* SrRh₂GeSi (space group P4/nmm): ML-HSE06 predicted VBM–CBM gap 0.00 eV